Surrogate-model predictions

| Crystal | Method | Remark | Result |
|---|---|---|---|
| hexagonal Ni₃N (0001)/trigonal Ag₂BaS₂ (0001) interface | ML-r2SCAN+rVV10 | this method failed a lab check: work of separation | work of separation (WoS) 1.58 J/m^2 |
| D03 Fe₃Al (100)/L12 NbIr₃ (100) interface | ML-r2SCAN+rVV10 | - | work of separation (WoS) 6.6 J/m^2 |
| Pm-3m ErMg(100) on I4/mmm Mn3Ga(001) | ML-r2SCAN+rVV10 | - | work of separation (WoS) 2.81 J/m^2 |
| tetragonal TiAl (110)/orthorhombic YGe (111) interface | ML-r2SCAN+rVV10 | - | work of separation (WoS) 2.21 J/m^2 |
| Be (0001)/SrSnO₃ (001) (orthorhombic perovskite structure) | ML-r2SCAN+rVV10 | this method failed a lab check: a work of adhesion's change between two substrates | interfacial cleavage energy 2.29 J/m^2 |
| fcc Pt (111)/orthorhombic Sr₃GeO (010) interface | ML-r2SCAN+rVV10 | this method failed a lab check: work of separation | work of separation (WoS) 2.16 J/m^2 |
| cubic TiC (100)/hexagonal Pt₂Ge (101̄0) interface | ML-r2SCAN+rVV10 | - | work of separation (WoS) 3.1 J/m^2 |
| bcc Cs (100)/monoclinic TiO (201̄) interface | ML-r2SCAN+rVV10 | - | work of separation (WoS) 0.63 J/m^2 |
| cubic CsCl (110)/trigonal La₂O₃ (011̄1) interface | ML-r2SCAN+rVV10 | - | work of separation (WoS) 0.38 J/m^2 |
| trigonal SrMg₂As₂ (0001)/cubic CeO₂ (111) interface | ML-r2SCAN+rVV10 | - | work of separation (WoS) 1.03 J/m^2 |
| orthorhombic YAlO₃ (100)/antiperovskite Sr₃BiN (110) interface | ML-r2SCAN+rVV10 | - | work of separation (WoS) 1.09 J/m^2 |
| cubic Ir (111)/tetragonal AgInS₂ (110) interface | ML-r2SCAN+rVV10 | this method failed a lab check: work of separation | work of separation (WoS) 1.93 J/m^2 |